## orthorhombic Pd₆Fe₂Ge in Fmmm, (111) facet
ML-r²SCAN results
H adsorption energy (r2SCAN): -0.5 eV